# ML estimates for possibly hypothetical materials

Formula; Method; Remark; Result
LiF(100) with a CuScO2(10-10) overlayer; ML-r²SCAN+rVV10 with HSE06 band edges; -; valence band offset (CuScO2 relative to LiF) 4.74 eV
MgO(100) with a Bi4Ge3O12(100) overlayer; ML-r²SCAN+rVV10 with HSE06 band edges; -; valence band offset (Bi4Ge3O12 relative to MgO) -0.28 eV
Cu2ZnGeSe4(001) with a FeGa3(001) overlayer; ML-r²SCAN+rVV10 with HSE06 band edges; -; valence band offset (FeGa3 relative to Cu2ZnGeSe4) 0.23 eV
Cmcm MgTi2O5(110) on Pnma YScO3(110); ML-r²SCAN+rVV10 with HSE06 band edges; -; valence band offset (MgTi2O5 relative to YScO3) -0.59 eV
F-43m InSb(110) on F-43m TbNiSb(100); ML-r²SCAN+rVV10 with HSE06 band edges; 4f levels left out; valence band offset (InSb relative to TbNiSb) -0.20 eV
P42/mnm MnF2(100) on Amm2 BaTiO3(100); ML-r²SCAN+rVV10 with HSE06 band edges; -; valence band offset (MnF2 relative to BaTiO3) 0.79 eV
tetragonal GeO2(100) with a GaP(110) overlayer; ML-r²SCAN+rVV10 with HSE06 band edges; -; valence band offset (GaP relative to GeO2) 2.92 eV
RbErS2(0001) with a NaTmS2(0001) overlayer; ML-r²SCAN+rVV10 with HSE06 band edges; 4f levels left out; valence band offset (NaTmS2 relative to RbErS2) 0.08 eV
Fm-3m KCl(100) on P4/nmm ThOS(001); ML-r²SCAN+rVV10 with HSE06 band edges; -; valence band offset (KCl relative to ThOS) -1.55 eV
Ge(110) with a Cu3TaTe4(100) overlayer, lattice match 3; ML-r²SCAN+rVV10 with HSE06 band edges; -; valence band offset (Cu3TaTe4 relative to Ge) -0.69 eV
Ge(110) with an AcOCl(001) overlayer, lattice match 3; ML-r²SCAN+rVV10 with HSE06 band edges; -; valence band offset (AcOCl relative to Ge) -3.18 eV
hexagonal MoTe2(0001) with a HfPdSn(110) overlayer; ML-r²SCAN+rVV10 with HSE06 band edges; -; valence band offset (HfPdSn relative to MoTe2) 0.58 eV
TlCl(110) with a RuTe2(100) overlayer; ML-r²SCAN+rVV10 with HSE06 band edges; -; valence band offset (RuTe2 relative to TlCl) 0.63 eV
BaTiF6(10-10) with a BaTe(100) overlayer; ML-r²SCAN+rVV10 with HSE06 band edges; -; valence band offset (BaTe relative to BaTiF6) 5.87 eV
KBr(100) with a SnS2(0001) overlayer; ML-r²SCAN+rVV10 with HSE06 band edges; -; valence band offset (SnS2 relative to KBr) -0.58 eV
InS(010) with a RbN3(100) overlayer; ML-r²SCAN+rVV10 with HSE06 band edges; -; valence band offset (RbN3 relative to InS) -1.45 eV